Approximate values from a learned model for materials that may not exist (not simulated directly):

With ML-HSE06 + SOC, we obtain for the junction between Si₀.₀₃₁₂₅Ge₀.₉₆₈₇₅ and Si₀.₂₁₈₇₅Ge₀.₆₈₇₅Sn₀.₀₉₃₇₅, pseudomorphic on Si₀.₀₃Ge₀.₉₇(001) (remark: this method failed a lab check) an Ec(Si₀.₂₁₈₇₅Ge₀.₆₈₇₅Sn₀.₀₉₃₇₅) - Ec(Si₀.₀₃₁₂₅Ge₀.₉₆₈₇₅) of 0.03 eV.

Calculations on the junction between AlP₀.₅Sb₀.₅ and Zn₀.₁₈₇₅Cd₀.₃₁₂₅Mg₀.₅Se, pseudomorphic on InAs(110) with ML-HSE06 + SOC (remark: this method failed a lab check) yield an Ec(Zn₀.₁₈₇₅Cd₀.₃₁₂₅Mg₀.₅Se) - Ec(AlP₀.₅Sb₀.₅) of -0.30 eV.